# Surrogate-model predictions for real and hypothetical materials (not simulated directly)

Sc6MgZr (P1) by ML-r²SCAN → bare plasma frequency ωpl 1.5 eV
Ni2Ir2ClF11 (C2/m) by ML-r2SCAN+U → bare plasma frequency ωpl 0.6 eV
Ba3Mg4Fe4 (Immm) by ML-r²SCAN → bare plasma frequency ωpl 2.0 eV
Rh6Ga5 (I4/mmm) by ML-r²SCAN → bare plasma frequency ωpl 4.3 eV
Ba2Si3 (Cmcm) by ML-r2SCAN, from the Fermi surface → mean plasma frequency 3.0 eV
Zn35Ga7FeAg5 (P-62m) by ML-r²SCAN → bare plasma frequency ωpl 4.4 eV
Hf2Mg5Ag6Sn2Pd3 (P-62m) by ML-r²SCAN → bare plasma frequency ωpl 3.7 eV
Pd4Ag3 (I4/mmm) by ML-r²SCAN → bare plasma frequency ωpl 5.6 eV
Ag6MnAu (Cmmm) by ML-r²SCAN → bare plasma frequency ωpl 6.1 eV
SrRhPt2Ga4 (R-3m) by ML-r²SCAN → bare plasma frequency ωpl 4.7 eV
Dy5MgSn (Pnnm) by ML-r²SCAN → bare plasma frequency ωpl 1.8 eV
Mg2Pt6Ge (Fm-3m) by ML-r²SCAN → bare plasma frequency ωpl 3.3 eV